## amorphous Ga$_{11}$Ge$_{16}$Te$_{18}$Se$_{55}$ (at.%)
ML-r2SCAN+D3 results
remark: a learned potential made the glass
estimated electronic band gap ignoring tail states: 1.37 eV

## amorphous Si13Se41Te46
ML-r2SCAN+D3 results
remark: a learned potential made the glass
estimated electronic band gap ignoring tail states: 1.21 eV